Rough figures, taken from calculations and perturbed at random

[approximate HSE06] monoclinic HfO2 (P21/c), Sc on Hf's site next to interstitial H: pairing energy (Sc_{Hf}⁰ + H_{i}¹⁺ -> (Sc_{Hf}-H_{i})¹⁺, positive if bound) = -0.01 eV
[approximate HSE06] m-ZrO2, H–Sr defect pair (H_{i}–Sr_{Zr}): pairing energy (Sr_{Zr}²⁻ + H_{i}¹⁻ -> (Sr_{Zr}-H_{i})³⁻, positive if bound) = 0 eV
[approximate HSE06] AlN, Zr–Ga defect pair (Zr_{Al}–Ga_{Al}): pairing energy (Ga_{Al}⁰ + Zr_{Al}⁰ -> (Ga_{Al}-Zr_{Al})⁰, positive if bound) = -0.14 eV
[approximate HSE06] Ge, H–In defect pair (H_{i}–In_{Ge}): pairing energy (Fermi energy at the valence band edge, positive if bound) = 0.55 eV
[approximate HSE06] GaN, N–Sn defect pair (N_{i}–Sn_{Ga}): pairing energy (Fermi energy at the conduction band edge, positive if bound) = 0.44 eV
[approximate HSE06] cubic Y2O3 (Ia-3), Ge–Ca defect pair (Ge_{Y}–Ca_{Y}) (remark: some electrons of Ca_Y–Ge_Y(-4) may be the host's own; some electrons of Ge_Y(-3) may be the host's own): pairing energy (Fermi energy at the conduction band edge, positive if bound) = -0.39 eV
[approximate HSE06] ZnO, N–Cl defect pair (N_{O}–Cl_{O}): pairing energy (Cl_{O}¹⁺ + N_{O}¹⁻ -> (Cl_{O}-N_{O})⁰, positive if bound) = 0.73 eV
[approximate HSE06] ZnSe, vacancy–Al defect pair (v_{Zn}–Al_{Zn}): pairing energy (Al_{Zn}¹⁺ + v_{Zn}²⁻ -> (Al_{Zn}-v_{Zn})¹⁻, positive if bound) = 1.04 eV
[approximate HSE06] bixbyite In2O3 (Ia-3), Mo–Al defect pair (Mo_{In}–Al_{In}): pairing energy (Al_{In}⁰ + Mo_{In}¹⁺ -> (Al_{In}-Mo_{In})¹⁺, positive if bound) = 0.19 eV
[approximate HSE06] 2H-WSe2 (P6_3/mmc), vacancy–N defect pair (v_{W}–N_{Se}): pairing energy (N_{Se}¹⁻ + v_{W}²⁻ -> (N_{Se}-v_{W})³⁻, positive if bound) = -0.46 eV
[approximate HSE06] molybdenite (MoS2) (P6_3/mmc), Ti–N defect pair (Ti_{Mo}–N_{S}): pairing energy (Fermi energy at the valence band edge, positive if bound) = 0.21 eV
[approximate HSE06] alpha-quartz GeO2 (P3_121), vacancy–vacancy defect pair (v_{O}–v_{Ge}) (remark: the host may rearrange around v_Ge–v_O(-4); v_Ge–v_O(-4) may not be converged; v_Ge–v_O can rearrange into a lower defect; v_Ge(-4) may not be converged; v_Ge can rearrange into a lower defect): pairing energy (v_{Ge}⁴⁻ + v_{O}⁰ -> (v_{Ge}-v_{O})⁴⁻, positive if bound) = 1.68 eV